Q: What does an ML model of a learned potential give for a-Si–Se–S (15 at.% Si, 73 at.% Se and 12 at.% S)?
A: The density is 3.39 g/cm^3.

Q: What does ML-r2SCAN meta-GGA give for Li2SrCr2Se5 (space group P3m1, trigonal) (300 K)?
A: The κ_L (isotopically pure) is 3.8 W/m-K.